Estimates from a network trained on simulations for known or invented materials (not simulated directly):

Calculations on SrMoF6 (#163) with ML-r²SCAN+U yield a distance to the next conduction band of its spin of 0.63 eV.

Calculations on BaAg2CuF6 (#14) with ML-DFT (r2SCAN) yield a distance to the next conduction band of its spin of 0.01 eV.

With ML-DFT (r2SCAN), we obtain for Cs2YPuO6 (#225) a distance to the next conduction band of its spin of 0.01 eV.

Calculations on Tl2ULaS4 (#2) with ML-r²SCAN+rVV10 yield a distance to the next conduction band of its spin of 0.08 eV.

With ML-r²SCAN+U+rVV10, we obtain for Co2I5Br (Amm2) a distance to the next conduction band of its spin of 0.04 eV.

With ML-r²SCAN+U+rVV10, we obtain for Cr3Sb2O4Br4 (Cmce) a distance to the next conduction band of its spin of 0.00 eV.

With ML-r²SCAN+U, we obtain for FeCuPt2O6 (#65) a distance to the next conduction band of its spin of 0.12 eV.

Calculations on Na4Sc3CrO8 (#166) with ML-r²SCAN+U yield a distance to the next conduction band of its spin of 0.05 eV.

Calculations on Mn3In3TiSbO12 (#1) with ML-r²SCAN+U yield a distance to the next conduction band of its spin of 1.45 eV.

With ML-r²SCAN+U+rVV10, we obtain for KCoScBr6 (#5) a distance to the next conduction band of its spin of 0.34 eV.

With ML-r²SCAN+rVV10, we obtain for Ca3PuTe2Cl6 (C2/m) a distance to the next conduction band of its spin of 0.05 eV.

With ML-r²SCAN+U, we obtain for ZrCaMnNbO6 (#119) a distance to the next conduction band of its spin of 0.15 eV.